Learned estimates of DFT results for known or invented materials:

C7H7NO5S in Cmm2
functional: ML-r²SCAN
bulk modulus B: 14 GPa

interface between Tc3Mn and ZrO2
functional: ML-r²SCAN
remark: a learned potential made the glass; this method failed a lab check
Φm,eff: 4.2 eV

ZnSe0.875Te0.125/In0.4375Ga0.5625As heterojunction, strained to In0.125Ga0.875P (110)
functional: ML-HSE06+SOC
remark: this method failed a lab check
valence band offset Ev(ZnSe0.875Te0.125) − Ev(In0.4375Ga0.5625As): -0.9 eV

LaGe contact on ZnO(0001)
functional: ML-r²SCAN with HSE06 band edges
remark: this method failed a lab check
n-SBH: -0.6 eV

NiP2S7 in Pma2
functional: ML-r²SCAN+U
estimated Eg: 0.9 eV

LiInSb4 in Pnma
functional: ML-r²SCAN
ε∞ (r2SCAN): 15

BaHfGe3O9 in P-6c2, Ba vacancy diffusion, ion charge: 2, path: the easiest
functional: ML-r²SCAN on a learned potential's paths
migration energy ΔEm: 1.5 eV

Sn3Ge3Te2Se4 in P1
functional: ML-r²SCAN and r²SCAN+rVV10
static dielectric constant: 60